Estimates, from a fitted model

# ML-estimated C11 [GPa]; ML-estimated hardness [GPa]; ML-estimated highest phonon frequency ω_max [cm^-1]
Hf0.58Zr0.42 is 162, 2.07, 142
Tb<sub>3</sub>As<sub>5</sub>O<sub>12</sub> is 116, 4.20, 806
RbSb<sub>4</sub> is 36.4, 1.37, 186
CsPb<sub>2</sub>I<sub>5</sub> (I4/mcm, tetragonal) is 22.3, 0.397, 119
Rb<sub>3</sub>CaIrF<sub>9</sub> is 60, 2.91, 559
Hf<sub>3</sub>Mg<sub>3</sub>BW is 184, 5.7, 547
VBr<sub>3</sub>O is 17.1, 1.30, 879